Approximate values: calculated results with some random noise added.

Approximate r2SCAN with HSE06 band edges puts the hole barrier for the Al3Ti–Al2O3 interface (remark: a learned potential made the glass; doubtful) at about 4.8 eV.
Using approximate r2SCAN+rVV10 with HSE06 band edges, we find that the hole barrier from the lower sheet into the upper for 1L-LaOBr/1L-MoSe2 (remark: this method failed a lab check: barrier for holes) is 2.0 eV.
We report the approximate r2SCAN+rVV10 work of separation for LaN (100) [Fm-3m] on a NaI (110) [Fm-3m] substrate as 0.59 J/m².
We report the approximate DFT (r2SCAN) migration barrier (in all three dimensions) for F migration by the interstitial mechanism in C (Fd-3m, diamond-cubic, charge -1) (remark: r2SCAN's barrier changed by -0.70 eV from the smaller supercell to the larger, so it may not be converged in the cell's size; At the highest saddle the closed shell isn't the lowest electronic state) as about 1.05 eV.
We report the approximate HSE06+SOC electron barrier from the first layer into the second for the interface of GaAs0.375Sb0.625 with GaAs0.5Sb0.5 (substrate: InP(001)) as about -0.18 eV.
Property: segregation energy at the deepest site; system: Au solute in hcp Co at 650 K; approximate DFT (r2SCAN) value: -0.54 eV.
